Approximate values from a learned model for real and hypothetical materials.

ML-r²SCAN+rVV10 run on Cs₂K₆TePb₂Cl₁₀(102) surface (space group P2₁), from the bulk band edges finished: valence band maximum below the vacuum level = 4.6 eV
ML-DFT (r2SCAN) run on Al₂O₃-doped SiO₂ glass (11.1 mol% Al₂O₃) (remark: a learned potential made the glass) finished: formation energy per atom (ΔEf) = -2.9 eV per atom
ML-HSE06 on a learned potential's paths run on CdAl₃Sb₅ (space group C2), aluminum vacancy (V_{Al}) diffusion, ion charge: 2, path: the easiest finished: migration energy barrier = 1.3 eV
ML-DFT (r2SCAN) run on Ni16Pt15Cl (space group I-43m), (211) surface finished: surface energy = 1.7 J/m2
an ML model of the study of a defect (r²SCAN, against HSE06's band edges, with one trapped carrier's self-interaction removed) run on zinc metagermanate (ZnGeO₃) (space group R3̄), Caᵢ (remark: further charges may be stable) finished: E_form (mid-gap Fermi level, growth conditions favoring the defect) = 2.5 eV
ML-r²SCAN+rVV10 run on Os (0001)/Sr-terminated SrMoO₃ (001) (remark: this method failed a lab check) finished: work of separation = 1.5 J/m2
ML-DFT (r2SCAN) run on Al₂O₃-HfO₂-Ta₂O₅ glass (molar ratio 46.7:36.1:17.2) (remark: a learned potential made the glass) finished: static dielectric constant ε0 = 13
ML-hybrid DFT (HSE06) run on Y6Mg3Mn2Ni6Ag6 (space group P4/mbm) finished: estimated Eg = 0.0 eV
ML-DFT (r2SCAN) run on Ir2Si on AlSb(001) finished: interfacial energy γ = 0.3 J/m2
ML-DFT (r2SCAN) run on Ca₁₁Mg₉Zn₄ (space group P2₁/c) finished: K0 = 28 GPa
ML-r²SCAN+rVV10, averaged at 300 K run on SnC2O6 (space group C2/c) finished: direction-averaged hole mass = 4 m₀
ML-r²SCAN+U run on NbFeMo₂O₈ (space group C2/c) finished: estimated Eg = 0.9 eV
ML-r²SCAN with HSE06 band edges run on cesium orthotitanate (Cs₄TiO₄) (space group P2₁/c), V_{Ti} (remark: further charges may be stable) finished: transition level ε(0/-) measured from the VBM = 2.6 eV
ML-DFT (LDA) run on HoZn3Ga4CoSi3 (space group P-43m) (remark: 4f levels left out) finished: estimated Eg = 0.0 eV
ML-r²SCAN+rVV10 run on C₃₆H₃₄CoN₂O₆ (space group P1̄) finished: estimated Eg = 1.4 eV
ML-r²SCAN+rVV10 with HSE06 band edges run on XeF₂ (101)/Sr₂Nb₂O₇ (010) heterostructure finished: valence band discontinuity ΔEv (positive if higher in XeF₂) = -1.0 eV